Predictions of a model fitted to DFT for known or invented materials (not first-principles results):

Task: estimate the ML-HSE06 hybrid DFT result for Cs3InSb2 in P-1.
Answer: predicted band gap E_g 1.1 eV

Q: What does ML-GW (G₀W₀@HSE06) give for PdS3W2 in P3m1?
A: The predicted band gap E_g is 0.6 eV.

Task: estimate the ML-HSE06 hybrid DFT result for Cl6RbScSn in P312.
Answer: predicted band gap E_g 4.1 eV

Q: What does ML-DD-r2SCANH with spin-orbit coupling give for Ti2PoO6 in P-1?
A: The predicted band gap E_g is 3.8 eV.

Q: What does ML-HSE06 hybrid DFT give for FeH8O7Se7 in P3_221?
A: The predicted band gap E_g is 1.7 eV.

Q: What does ML-HSE06 hybrid DFT give for In5Se2Te3Y in P4/nmm?
A: The predicted band gap E_g is 0.0 eV.

Task: estimate the ML-HSE06 hybrid DFT result for C26H14F4I2N6 in P-1.
Answer: predicted band gap E_g 2.6 eV

Q: What does ML-HSE06 hybrid DFT give for NiO6Sr2Te in P-1?
A: The predicted band gap E_g is 3.9 eV.

Q: What does ML-DD-r2SCANH with spin-orbit coupling give for As3Cs20F8Se16Ta in Amm2?
A: The predicted band gap E_g is 3.5 eV.

Task: estimate the ML model of an optimally tuned hybrid with spin-orbit coupling result for Be6Ge3Mo7N20Zn4 in Pm.
Answer: predicted band gap E_g 1.5 eV

Task: estimate the ML-HSE06 hybrid DFT result for Na2TiF6 in R-3m.
Answer: predicted band gap E_g 7.0 eV

Task: estimate the ML-HSE06 hybrid DFT result for Be3Cd2Cu6HgSe12 in Cmmm.
Answer: predicted band gap E_g 0.0 eV

Q: What does ML-HSE06 hybrid DFT give for NiPdS4 in C2/c?
A: The predicted band gap E_g is 1.0 eV.

Task: estimate the ML-HSE06 hybrid DFT result for (C6H8N4)I2 in C2/m.
Answer: predicted band gap E_g 3.6 eV

Q: What does ML-HSE06 hybrid DFT give for AuBaCuO4 in P2_1?
A: The predicted band gap E_g is 2.4 eV.

Task: estimate the ML-HSE06 hybrid DFT result for La2PZn in Cmcm.
Answer: predicted band gap E_g 0.0 eV